Values estimated by a neural network (not simulated directly).

With ML-DD-RSH-CAM, we obtain for N on the S site in NaPS3NH3 in P63 (remark: further charges may be stable) a (+1/0) donor level above the valence band of 1.39 eV. With ML-HSE06, we obtain for substitutional Nb on the W site in TbGe3WN7 in P-1 (remark: further charges may be stable; 4f levels left out) a (0/-1) acceptor level above the valence band of 0.65 eV.